Surrogate-model predictions

[surrogate r2SCAN+rVV10] InS (010)/KBiS₂ (101̄4): work of interfacial separation = 0.91 J/m²
[surrogate r2SCAN+rVV10] InN (101̄0)/AlF₃ (011̄2): work of interfacial separation = 0.43 J/m²